## Ti2In5/ZnS(001) interface
ML-r2SCAN with HSE06 band edges results
remark: this method failed a lab check
n-type barrier height: 1.2 eV

## ScAs on Si(001), with segregated Te
ML-r2SCAN with HSE06 band edges results
remark: this method failed a lab check
n-type barrier height: 0.2 eV

## Zr3Cu4Si2/α-Ga2O3(0001) interface
ML-r2SCAN with HSE06 band edges results
remark: this method failed a lab check
n-type barrier height: 0.1 eV

## RhAs/InAlAs2(110) interface
ML-r2SCAN with HSE06 band edges results
remark: this method failed a lab check
n-type barrier height: 0.6 eV

## AuZn/SiGe(100) interface
ML-r2SCAN with HSE06 band edges results
remark: this method failed a lab check
n-type barrier height: 0.8 eV

## ReO3/Ge(100) interface
ML-r2SCAN with HSE06 band edges results
remark: this method failed a lab check
n-type barrier height: 0.5 eV

## YPb2/CdS(000-1) interface
ML-r2SCAN with HSE06 band edges results
remark: this method failed a lab check
n-type barrier height: 0.0 eV

## ScIn3 on H-terminated diamond(001)
ML-r2SCAN with HSE06 band edges results
remark: this method failed a lab check
n-type barrier height: 4.8 eV

## Ta5B6/AlGaSb2(110) interface
ML-r2SCAN with HSE06 band edges results
remark: this method failed a lab check
n-type barrier height: 0.3 eV

## TaB2/4H-SiC(0001) interface
ML-r2SCAN with HSE06 band edges results
remark: this method failed a lab check
n-type barrier height: 0.3 eV

## Ti3Ir on c-BN(110)
ML-r2SCAN with HSE06 band edges results
remark: this method failed a lab check
n-type barrier height: 3.3 eV

## HfNi2Si2/Ge(111) interface
ML-r2SCAN with HSE06 band edges results
remark: this method failed a lab check
n-type barrier height: 0.6 eV